Machine-learning estimates, not calculations

monoclinic HfO2, N_i interstitial beside indium replacing a hafnium atom
functional: estimated HSE06
remark: shallow levels aren't counted
ε(+2/+1) referenced to the valence band edge: 1.36 eV